Machine-learning estimates, not calculations

- cubic SrHg(100) covered by tetragonal MoO₂(001): ML-r²SCAN+rVV10 work of separation 2.04 J/m²
- P63/mcm Zr5Ge3(0001) on P63mc CdBr2(0001) [4H polytype]: ML-r²SCAN+rVV10 (remark: this method failed a lab check: work of separation) work of separation 0.98 J/m²